# A fitted model's guesses (not first-principles results)

ML-HSE predicts that Ca2Cu2SbAs (P-6m2, No. 187) has an estimated electronic band gap of 0.15 eV. ML-HSE gives Ac3InP4 (Immm, No. 71) an estimated electronic band gap of 0.15 eV.